We used a machine-learned model to estimate what the named method would give for every value below; these are not calculations or measurements. Some random noise has been added.

Surrogate r2SCAN+rVV10 relaxed separation work for La(111) in contact with TaB(111) (CrB structure) across an interface containing a sheet density of 8.8e14 Cl atoms per cm² (remark: this method has passed no lab check, and failed one on pairs that react): 1.1 J/m².
Within surrogate r2SCAN+rVV10, the relaxed work of separation (cost per unit area of detaching the film, with the impurity on the more favourable face) for lithium niobate-type LiNbO3(11-20) coated with Rh(111), with 4.9 atoms/nm² of B at the boundary (remark: this method failed a lab check: a work of adhesion's change between two substrates) comes to 1.8 J/m².
Density functional theory with surrogate r2SCAN+rVV10 puts the impurity-modified work of separation for an overlayer of Au(001) on α-MoB-type WB(112) with a sheet density of 1.2e15 H atoms per cm² at the buried interface (remark: this method has passed no lab check, and failed one on pairs that react) at about 1.4 J/m2.
Our surrogate r2SCAN estimate of the dopant segregation energy for the V (bcc)/Ge(001) heterointerface hosting a substitutional Te atom (remark: an idealized interface) is about -1.87 eV.
Modelling S substituting for Ge in the first coordination shell of interstitial F in Ge (Fd-3m) (remark: all defects neutral) with surrogate HSE06, one finds that the pairwise binding energy is 1.55 eV.
Property: defect binding energy (pair and separate parts all uncharged, positive means bound); system: GeO2 (P3121) with the vanadium interstitial sitting right next to a single H interstitial; surrogate HSE06 value: about 1.3 eV.
Within surrogate r2SCAN, the segregation energy per dopant atom for the Ru interstitial in the interfacial region of ZrGe (FeB type)/Si(111) (remark: an idealized interface) comes to -2.24 eV.
Surrogate HSE06 puts the neutral-interstitial binding energy for an interstitial Mo atom held at the dopant-decorated vacancy Be4V in silicon at about 2.4 eV.
For reference, the surrogate HSE06 pair stabilization energy (energy saved by combining two neutral defects into a neutral complex) for a pair of adjacent defects in monolayer MoTe2 comprising Au substituting for Te and an adsorbed Ta atom is 1.0 eV.
With the surrogate r2SCAN functional, the relaxed interfacial work of separation for an interface holding N at a dose of 7.8e14 cm^-2 between Nb(110) and N-ended Ta2N(-12-11) (ε-Fe2N structure) (remark: not checked against measurements) works out to 2.9 J/m2.
For the pairwise binding energy of the Fe-on-B substitution with Zn occupying one B site as its nearest neighbour in bulk hexagonal BN (remark: all defects neutral), surrogate HSE06 yields 1.00 eV.
As for SiGe, ordered as zinc blende (the real alloy is random) with one Ca atom in place of a host Si atom sitting right next to O at a site normally held by Si, the pair binding strength (energy by which the neutral pair lies below its separate neutral constituents) with surrogate HSE06 comes out at about 2.5 eV.
The short answer is that the surrogate HSE06 pair binding strength (energy by which the neutral pair lies below its separate neutral constituents) for SiGe, ordered as zinc blende (the real alloy is random) containing one N atom in place of a host Si atom and the Mn interstitial as nearest neighbours is 2.71 eV.
[surrogate r2SCAN] The segregation energy for substitutional Se placed at the LaCu2-on-Si(111) interface (remark: an idealized interface) is -2.27 eV.
Note that the surrogate HSE06 interstitial binding energy (relative to the existing neutral cluster and a distant neutral interstitial, positive if bound) for a single Zr interstitial bound to a vacancy whose nearest neighbours include four Ga in Ge is about 2.37 eV.
Question: For the nearest-neighbour pair of an extra Al atom between lattice sites and one Ca atom in place of a host Ti atom in rutile TiO2, what is the binding energy (energy released when two neutral defects form a neutral pair) in surrogate HSE06? Answer: 4.3 eV.
System: a complex of the vanadium interstitial and one Hf atom in an interstitial position at nearest-neighbour separation in α-Al2O3; functional: surrogate HSE06; neutral-state binding energy: 1.0 eV.
Based on surrogate HSE06, the pair binding strength (energy by which the neutral pair lies below its separate neutral constituents) for a single Au atom replacing Si next to interstitial Ag in SiGe is estimated at 1.5 eV.
